# Neural-network predictions for real and hypothetical materials (not first-principles results)

AgGaSnS4 (I-4), at 300 K; ML-r²SCAN; isotopically pure lattice thermal conductivity: 2.42 W/(m K)